However they are worded, all statements below give machine-learned estimates of the named method's results, not calculations or measurements. Some random noise has been added.

As for interstitial B paired with a substitutional La atom at nearest-neighbour distance in germanium, the defect binding energy (pair and separate parts all uncharged, positive means bound) with surrogate HSE06 comes out at about 2.3 eV.
Using surrogate HSE06, we find that the binding energy (neutral pair relative to its separate neutral parts, positive if bound) for Co substituting for Si and the Sn-on-Si substitution in adjacent positions in the SiGe (F-43m) lattice is 0.14 eV.
The total cluster binding energy for a single As3NV defect in Ge (Fd-3m) (remark: all defects neutral), according to surrogate HSE06, is 6.26 eV.
When Si with an interstitial vanadium atom sitting right next to a substitutional vanadium atom is treated with surrogate HSE06, the pair stabilization energy (energy saved by combining two neutral defects into a neutral complex) is 1.9 eV.
The table lists the surrogate HSE06 interstitial trapping energy for an extra Ta atom between lattice sites trapped by a vacancy whose nearest neighbours include four Mg in silicon (remark: all defects neutral) as 2.6 eV.
